{"formula": "SnRbIO6", "sg": "P312, #149", "xc": "an ML model of an optimally tuned hybrid with spin-orbit coupling", "estimated band-gap energy [eV]": 5.85}
{"formula": "Cs3FrTe2", "sg": "P-4m2, #115", "xc": "ML-DFT-HSE06", "estimated band-gap energy [eV]": 2.43}
{"formula": "Ag2In2TiTe4", "sg": "R3", "xc": "ML-HSE06 with spin-orbit coupling", "estimated band-gap energy [eV]": 0.65}
{"formula": "Re3In2Na3C3N12", "sg": "P-6m2, #187", "xc": "ML-DFT-HSE06", "estimated band-gap energy [eV]": 1.45}
{"formula": "ZnTe2I6", "sg": "Fddd, #70", "xc": "ML-DFT-HSE06", "estimated band-gap energy [eV]": 1.65}
{"formula": "Na2CdCuTl2Se6", "sg": "P-4m2, #115", "xc": "ML-DFT-HSE06", "estimated band-gap energy [eV]": 0.00}
{"formula": "B2Nb2P4O24SSe", "sg": "P1, #1", "xc": "ML-DFT-HSE06", "estimated band-gap energy [eV]": 4.16}
{"formula": "N8Cl16IF48P7", "sg": "Cmmm, #65", "xc": "ML-HSE06+D3", "estimated band-gap energy [eV]": 3.18}